{"formula": "Hf2ON2", "sg": "I4/mmm", "case": "C on N's site, in the growth that favours it most", "xc": "ML-r2SCAN with HSE06 band edges", "remark": "further charges may be stable", "defect formation energy at mid-gap [eV]": 2.37}
{"formula": "BaZn2P2", "sg": "C2/c", "case": "at 300 K", "xc": "ML-r²SCAN", "isotopically pure lattice thermal conductivity [W/mK]": 2.89}
{"formula": "orthorhombic SiOSe", "sg": "I2₁2₁2₁", "case": "oxygen interstitial", "xc": "ML-r2SCAN with HSE06 band edges", "remark": "further charges may be stable", "(0/-) CTL above the VBM [eV]": 1.99}
{"formula": "monoclinic Ba₆Hf₅ZrO₁₈", "sg": "C2/m", "xc": "ML-r²SCAN", "heat of formation [eV per atom]": -3.66}
{"formula": "orthorhombic NiZr₂O₅", "sg": "Cmcm", "case": "(100) face, from the bulk band edges", "xc": "ML-r²SCAN", "ionisation energy [eV]": 5.74}
{"formula": "cubic La₃Fe₆Ga₂Sb", "sg": "Pm3̄m", "xc": "ML-r²SCAN", "estimated E_gap [eV]": 0.00}
{"formula": "hexagonal Co₂B₃", "sg": "P6₃/mmc", "case": "(101̄0) face", "xc": "ML-RPBE", "energy of hydrogen adsorption with the revised Perdew–Burke–Ernzerhof (RPBE) functional [eV]": -0.37}
{"formula": "HfO(SeO3)", "sg": "P212121", "xc": "ML-r2SCAN+rVV10", "static relative permittivity": 11.1}
{"formula": "film of hexagonal C(0001) on tetragonal SrS₂(112), fit 2", "xc": "ML-r2SCAN+rVV10", "remark": "this method failed a lab check", "work of separation [J m-2]": 0.33}
{"formula": "amorphous Ag72Ga28 oxide", "xc": "ML-r²SCAN", "remark": "a learned potential made the glass", "low-frequency dielectric constant": 15.6}
{"formula": "Ti4Rh2N3", "sg": "I-4m2", "xc": "ML-r²SCAN", "shear modulus of elasticity [GPa]": 121}
{"formula": "triclinic HgGe₂Si₂", "sg": "P1̄", "xc": "ML-r2SCAN+rVV10", "shear modulus of elasticity [GPa]": 35.3}
{"formula": "orthorhombic Zn₃Ag₂Ga₉", "sg": "Immm", "xc": "ML-r²SCAN", "plasma frequency [eV]": 6.61}
{"formula": "hexagonal Y₃InCu₂₁Au₂₁", "sg": "P6₃/m", "xc": "ML-r²SCAN", "shear modulus of elasticity [GPa]": 31.3}
{"formula": "a-BP (atomic ratio B:P = 33:67)", "xc": "ML-r²SCAN", "remark": "a learned potential made the glass", "formation energy E_f [eV per atom]": -0.10}
{"formula": "SbSiO3", "sg": "R-3", "case": "neutral Sb vacancy, Sb-rich", "xc": "ML-r2SCAN+rVV10", "formation enthalpy [eV]": 2.30}